Surrogate-model predictions

compound	symmetry	case	method	migration barrier [eV]
4H-silicon carbide	P63mc	V_Si-mediated Zr_Si diffusion, neutral	estimated hybrid DFT (HSE06)	5.54
corundum alumina	R-3c	V_Al-mediated Re_Al diffusion, +1 charge state	estimated DFT (r2SCAN)	3.18
anatase titanium dioxide	I41/amd	V_Ti-mediated Mo_Ti diffusion, -2 charge state	ML-DFT (r2SCAN)	2.9
zinc blende ZnS	F-43m	Ni_i migration, +2 charge state	ML-DFT (r2SCAN)	0.8
α-quartz germanium dioxide	P3121	Ag_i migration, neutral	estimated DFT (r2SCAN)	0.21
orthorhombic disilicon dinitride oxide	Cmc21	Ge_i migration, +4 charge state	surrogate DFT (r2SCAN)	1.28
tetragonal zirconia	P42/nmc	V_Zr-mediated Mo_Zr diffusion, -2 charge state	ML-estimated hybrid DFT (HSE06)	3.53